Estimated by a model fitted to DFT

ML-estimated r2SCAN+rVV10 run on Fm-3m Ni(111) on Cmcm YSi(001) finished: interfacial work of separation = 3.12 J m-2
ML-estimated r2SCAN+rVV10 run on Pmc21 AlGaN2(010) [wurtzite (10-10)] on I-42d CuAlTe2(103) finished: interfacial work of separation = 0.98 J m-2
ML-estimated r2SCAN+rVV10 run on P42/mnm MoO2(101) on P63/mmc Zr(10-11) finished: interfacial work of separation = 4.32 J m-2
ML-estimated r2SCAN+rVV10 run on P4̄2₁m AgYTe₂ (001) on P4/nmm actinium oxybromide (001) finished: interfacial work of separation = 0.18 J m-2
ML-estimated r2SCAN+rVV10 run on Fm3̄m cobalt (111) on P3̄m1 zirconium diselenide (0001) (remark: this method failed a lab check: work of separation) finished: interfacial work of separation = 1.18 J m-2
ML-estimated r2SCAN+rVV10 run on R3̄m Ti₅Al₂C₃ (0001) on P6₃mc cadmium sulfide (0001)A (remark: this method failed a lab check: work of separation) finished: interfacial work of separation = 3.44 J m-2
ML-estimated r2SCAN+rVV10 run on R3̄m Sb₂Te₂Se (0001) on P6₃/mmc gallium(II) sulfide (0001) finished: interfacial work of separation = 0.21 J m-2
ML-estimated r2SCAN+rVV10 run on P6₃/mmc molybdenum disulfide (0001) on R3̄ calcium stannate (0001) finished: interfacial work of separation = 0.45 J m-2
ML-estimated r2SCAN+rVV10 run on Pm-3m TmAu(110) on Pm-3m YMg(100) finished: interfacial work of separation = 2.12 J m-2
ML-estimated r2SCAN+rVV10 run on Pnnm copper diselenide (010) on Pm3̄n tungsten (110) finished: interfacial work of separation = 3.72 J m-2
ML-estimated r2SCAN+rVV10 run on R3̄m PtCoO₂ (011̄2) on C2/m niobium diarsenide (201̄) finished: interfacial work of separation = 1.83 J m-2
ML-estimated r2SCAN+rVV10 run on P6₃/mmc beryllium (0001) on P4/nmm BaZrN₂ (001) (remark: this method failed a lab check: work of separation) finished: interfacial work of separation = 1.07 J m-2